Predictions of a model fitted to DFT for known or invented materials:

With ML-r²SCAN, we obtain for the Gd-Al-Pb compound GdAlPb (P-62m) an absorption cross section per unit volume of a small sphere in water from 400 to 700 nm of 11.5 μm²/μm³.
Calculations on Ta3VMn2 (R3) with ML-r²SCAN yield an absorption cross section per unit volume of a small sphere in water from 400 to 700 nm of 8.28 μm²/μm³.
Calculations on PdCuAg (Cmcm) with ML-r²SCAN yield an absorption cross section per unit volume of a small sphere in water from 400 to 700 nm of 22.6 μm²/μm³.
With ML-r²SCAN, we obtain for the Ti-Ru-Zn compound Ti5Ru4Zn (P4/mmm) an absorption cross section per unit volume of a small sphere in water from 400 to 700 nm of 7.44 μm²/μm³.
With ML-r²SCAN, we obtain for Be4Cs6K18PdZr3 (F-43m) an absorption cross section per unit volume of a small sphere in water from 400 to 700 nm of 52.4 μm²/μm³.
Calculations on the Dy-Zn compound DyZn3 (R-3m) with ML-r²SCAN yield an absorption cross section per unit volume of a small sphere in water from 400 to 700 nm of 16.7 μm²/μm³.
With ML-r²SCAN, we obtain for the Ga-Fe-Al compound Ga2FeAl3 (P63/mmc) an absorption cross section per unit volume of a small sphere in water from 400 to 700 nm of 8.12 μm²/μm³.
Calculations on zirconium iridium gallium germanide (Zr2Ir4GaGe3) (Imma) with ML-r²SCAN yield an absorption cross section per unit volume of a small sphere in water from 400 to 700 nm of 10.8 μm²/μm³.